Estimates, from a fitted model

For each compound: ML-estimated thermal conductivity [W/(m K)]; ML-estimated Young's modulus [gigapascals]
Tm6Sb2Ru (No. 189) = 3.34, 93
Lu2Se3 = 3.08, 74
NaCa2TiSi2O8Cl = 1.71, 103
Si3Sb4Se12 = 0.85, 29.8
HoZn3As3 = 2.70, 100
Yb2Cs3Br6Cl3 = 0.73, 22.3
Ti0.9Hf0.1CoSb = 14.1, 195
Er0.4Y0.6Br3 = 0.95, 22.7
SrLi2SnSe4 = 1.42, 42.8
Ba3Ti3Cl2O16 = 1.80, 70
Zn6GaAs5 = 2.90, 87
V4SiTe4 = 1.78, 70
In1.3Cu1.1Se1.9 = 2.59, 54
Mg0.98Zn0.02O = 27.9, 305
PrRu4Si12 = 6.1, 244
Ca3Ti2S7 = 0.98, 74